Approximate values from a learned model for materials that may not exist (not first-principles results).

Within ML-r²SCAN+rVV10, the interface between Ir (001) and B-terminated ZrB$_2$ (0001) (remark: this method failed a lab check) is found to have an ideal work of separation of 5.81 J/m².